Surrogate-model predictions

Formula; Method; Remark; Work of separation [J/m²]
Sn (110) on a Te2O5 (100) substrate; surrogate r2SCAN+rVV10; this method failed a lab check: work of separation; 1.83
Fm-3m Pd(111) on F-43m GaN(111)A; surrogate r2SCAN+rVV10; this method failed a lab check: work of separation; 3.76
SiSe2 (100) on an As2Te3 (100) substrate; surrogate r2SCAN+rVV10; -; 0.17
P4/mmm NbIr(101) on Fddd TiSi2(111); surrogate r2SCAN+rVV10; -; 3.74
Pm-3m Ni3Si(100) on P41212 SiO2(100); surrogate r2SCAN+rVV10; this method failed a lab check: work of separation; 2.42
TiSi2 (111) [Fddd] on a NbIr (101) substrate; surrogate r2SCAN+rVV10; -; 3.85
Au (100) on a hexagonal La (0001) substrate; surrogate r2SCAN+rVV10; -; 3.22
Cu3Sn (001) on a BaO (100) substrate; surrogate r2SCAN+rVV10; this method failed a lab check: work of separation; 0.67
F-43m CuBr(110) on Cc Cu2SiSe3(010); surrogate r2SCAN+rVV10; -; 0.63
P42/mnm MoO2(100) on P4/mmm TiAl(101); surrogate r2SCAN+rVV10; -; 3.46
cubic PbTiO3 (100) on a Xe (110) substrate; surrogate r2SCAN+rVV10; -; 0.19
I4/mcm TiSb2(112) on Fm-3m DyH2(111); surrogate r2SCAN+rVV10; -; 1.71
P4/mmm FePt(100) on P-3m1 CaCd2Sb2(01-11); surrogate r2SCAN+rVV10; this method failed a lab check: work of separation; 2.34
AgScSe2 (10-10) on a TeO2 (110) substrate; surrogate r2SCAN+rVV10; -; 0.85
Pm-3m HfRu(100) on P3221 SiO2(01-11); surrogate r2SCAN+rVV10; this method failed a lab check: work of separation; 2.9
P63/mcm Zr5Al3C(10-10) on Amm2 KNbO3(010); surrogate r2SCAN+rVV10; this method failed a lab check: work of separation; 1.77
CoAl (110) on a NiSi (001) substrate; surrogate r2SCAN+rVV10; -; 3.57
AlN (10-10) on a LuNbO4 (110) substrate; surrogate r2SCAN+rVV10; -; 2.05
TaSe3 (10-2) on a Sr3SiO (100) substrate; surrogate r2SCAN+rVV10; this method failed a lab check: work of separation; 1.34
K (100) on an YMg (100) substrate; surrogate r2SCAN+rVV10; -; 0.57
YPt3 (100) on a CdGeAs2 (100) substrate; surrogate r2SCAN+rVV10; this method failed a lab check: work of separation; 2.83
RbF (100) on a TlBiS2 (01-12) substrate; surrogate r2SCAN+rVV10; -; 0.22
ZrRh3 (110) on a PtSi (100) substrate; surrogate r2SCAN+rVV10; -; 4.55
Sn (100) on an InVO4 (010) substrate; surrogate r2SCAN+rVV10; this method failed a lab check: work of separation; 0.97
MoO2 (100)–Os (0001) interface; surrogate r2SCAN+rVV10; this method has passed no lab check, and failed one on pairs that react; 2.13
Ta2GaC (0001) on a ZrTe5 (021) substrate; surrogate r2SCAN+rVV10; -; 2.32
TmMg (100) on a HfW2 (100) substrate; surrogate r2SCAN+rVV10; -; 3.98
FeB (210) on a Cu3TaSe4 (100) substrate; surrogate r2SCAN+rVV10; this method failed a lab check: work of separation; 1.02
CoB (210) on a XeF2 (101) substrate; surrogate r2SCAN+rVV10; this method failed a lab check: work of separation; 1.97
I41/a SrZnF4(001) on Pnma CaSnO3(100); surrogate r2SCAN+rVV10; -; 1.44
RbLaSe2 (0001) on an InAs (111)A substrate; surrogate r2SCAN+rVV10; -; 0.23
ThN (100) on an AlTi4N3 (0001) substrate; surrogate r2SCAN+rVV10; -; 2.48